# Properties predicted by machine learning for possibly hypothetical materials (not simulated directly)

Formula, Space group, System, Functional, Result
(100) Y₅Si₄Ir₇ surface, "F4̄3m, #216", -, ML-RPBE, hydrogen adsorption energy calculated with the RPBE functional -0.82 eV
Ba2PdPt2, Immm, (101) surface, ML-RPBE, carbon adsorption energy calculated with the RPBE functional 2.88 eV
(100) VMnSe₅ surface, "P2₁/m, #11", -, an ML model of the study of adsorption in HSE06 (starting from r2SCAN's structures), adsorption energy E_ads of O at the HSE06 level 1.94 eV
V2Au6C, R-3m, (01-18) surface, ML-DFT-r2SCAN, energy of oxygen adsorption with the regularized-restored SCAN (r²SCAN) functional -0.27 eV
(101) Bi₄VHo₅ surface, "I4/m, #87", -, ML-RPBE, nitrogen adsorption energy calculated with the RPBE functional -1.69 eV
(401̄) SiTi₆N₄ surface, "C2/m, #12", -, an ML model of the study of adsorption in HSE06+D4 (starting from r2SCAN's structures), adsorption energy ΔE_O calculated with HSE06+D4 -2.82 eV
(301) V₂Nb₆Be₃LaGe₅ surface, "P4/mbm, #127", -, an ML model of the study of adsorption in HSE06 (starting from r2SCAN+rVV10's structures), adsorption energy E_ads of S at the HSE06 level -3.33 eV
AlNbO4, C2/m, (111) surface, ML-DFT-r2SCAN, energy of nitrogen adsorption with the regularized-restored SCAN (r²SCAN) functional 2.18 eV
CuGe, Immm, (001) surface, an ML model of the study of adsorption in HSE06+D4 (starting from r2SCAN's structures), adsorption energy ΔE_H calculated with HSE06+D4 0.12 eV
(101) NiLaS₃ surface, "Pnma, #62", -, an ML model of the study of adsorption in HSE06+D4 (starting from r2SCAN's structures), E_ads of H₂O (HSE06+D4) -0.70 eV
(110) ZnTaIr₂ surface, "Fm3̄m, #225", -, ML-RPBE, oxygen adsorption energy calculated with the RPBE functional -0.91 eV
(021) Cu₁₅Ni₁₅As₈Au surface, "Cmcm, #63", -, ML-RPBE, oxygen adsorption energy calculated with the RPBE functional 0.76 eV
(130) Ta₂Pt₃ surface, "Cmcm, #63", -, an ML model of the study of adsorption in HSE06 (starting from r2SCAN's structures), adsorption energy E_ads of H at the HSE06 level -0.81 eV
(112̄0) ZrHgN₂ surface, "P3m1, #156", -, an ML model of the study of adsorption in HSE06+D4 (starting from r2SCAN's structures), E_ads of OH (HSE06+D4) 0.30 eV
(010) NiEr₂Ge₃ surface, "Fmmm, #69", -, an ML model of the study of adsorption in HSE06 (starting from r2SCAN's structures), energy of adsorption of CH₃ from the Heyd–Scuseria–Ernzerhof (HSE06) functional 0.21 eV
(101) HgMoF₇ surface, "Imma, #74", -, ML-DFT-r2SCAN, energy of hydrogen adsorption with the regularized-restored SCAN (r²SCAN) functional -0.41 eV
(112) AlSc₂Si₂ surface, "P4̄m2, #115", -, ML-DFT-r2SCAN, energy of nitrogen adsorption with the regularized-restored SCAN (r²SCAN) functional -1.56 eV
(001) CoBaO₃ surface, "C2/m, #12", -, ML-DFT-r2SCAN, r²SCAN adsorption energy of OH 1.05 eV
(110) Fe₄Zn₂Mn₅Sc₆ surface, "Fmm2, #42", -, an ML model of the study of adsorption in HSE06 (starting from r2SCAN's structures), energy of adsorption of CO from the Heyd–Scuseria–Ernzerhof (HSE06) functional -2.64 eV
(0001) Sn₂Ir₂LiGe₂ surface, "R3̄m, #166", -, ML-RPBE, hydrogen adsorption energy calculated with the RPBE functional 0.12 eV
(0001) TiCrSe₂ surface, "P3̄m1, #164", -, ML-RPBE, RPBE-calculated adsorption energy E_ads for CH₃ 0.57 eV
Ag5O, P-3m1, (0001) surface, an ML model of the study of adsorption in HSE06+D4 (starting from r2SCAN's structures), adsorption energy ΔE_H calculated with HSE06+D4 -0.78 eV
(001) Mn₂SiO₆ surface, "P2₁, #4", -, an ML model of the study of adsorption in HSE06 (starting from r2SCAN's structures), adsorption energy E_ads of N at the HSE06 level 1.71 eV
(100) Ta₃AlSi₂Ni₆ surface, "Amm2, #38", -, ML-DFT-r2SCAN, energy of carbon adsorption with the regularized-restored SCAN (r²SCAN) functional 1.68 eV
(001) Rh₄LaSi₄ surface, "P4₂/n, #86", -, ML-RPBE, carbon adsorption energy calculated with the RPBE functional 2.60 eV
(113) Mn₈Ge₃Mo₁₆ surface, "Fmm2, #42", -, ML-DFT-r2SCAN, energy of fluorine adsorption with the regularized-restored SCAN (r²SCAN) functional -1.72 eV
(011̄1) GaIrZrMg surface, "P3̄, #147", -, ML-DFT-r2SCAN, energy of carbon adsorption with the regularized-restored SCAN (r²SCAN) functional 2.10 eV
(100) SnNi₄Se₈ surface, "F4̄3m, #216", -, ML-RPBE, hydrogen adsorption energy calculated with the RPBE functional 0.15 eV
(102) MnPoAl₂ surface, "P4/mmm, #123", -, ML-RPBE, RPBE-calculated adsorption energy E_ads for CO -0.63 eV
BiCo2, P4/mmm, (110) surface, ML-RPBE, RPBE-calculated adsorption energy E_ads for CH₃ 0.93 eV
(101̄2) NiTiGe surface, "P3m1, #156", -, ML-RPBE, oxygen adsorption energy calculated with the RPBE functional -1.83 eV
(102) Ni₂Cu₃AgGe₂S₈ surface, "P2, #3", -, an ML model of the study of adsorption in HSE06+D4 (starting from r2SCAN's structures), adsorption energy ΔE_S calculated with HSE06+D4 0.24 eV